Estimates from a network trained on simulations for materials that may not exist (not simulated directly).

ML-r²SCAN run on tetragonal MoAl2RhC (molybdenum aluminum rhodium carbide) (space group No. 123) finished: compression modulus = 211 GPa
ML-r2SCAN+rVV10 run on Ta3Bi5 (space group P6/mmm) finished: compression modulus = 48.7 GPa